Neural-network predictions for known or invented materials:

Crystal & Space group & Functional & Electron effective mass along c [m₀] \\
\hline
trigonal WMnRb2O6 & P-31c & ML-r2SCAN+U & 20.6 \\
YSbO$_4$ & No. 123 & ML-r²SCAN & 0.37 \\
BeSiN$_2$ (beryllium silicon nitride) & No. 64 & ML-r²SCAN & 0.55 \\
Li(NO$_3$)$_2$ & No. 14 & ML-r2SCAN+rVV10 & 11.5 \\
Li$_4$TaN$_3$ & No. 73 & ML-r²SCAN & 1.20 \\
Gd$_{10}$Ag$_3$AsS$_{23}$ & No. 31 & ML-r²SCAN & 2.10 \\
RaCuScS3 & Cmcm & ML-r2SCAN+rVV10 & 1.31 \\
BaRb$_2$S$_2$ & No. 141 & ML-r²SCAN & 0.47 \\